Machine-learning estimates, not calculations

HfO2 (Pca21), substitutional Br on the O site with a single O interstitial as its nearest neighbour | ML-estimated HSE06 (remark: shallow levels aren't counted) | +3/+1 thermodynamic level below the CBM: 5.12 eV